1. BaBi2PdO6 in R3: ML-r²SCAN electron band mass 1.2 m0
2. Ga12H14O8Sn2 in C2/c: ML-r2SCAN+rVV10 electron band mass 0.9 m0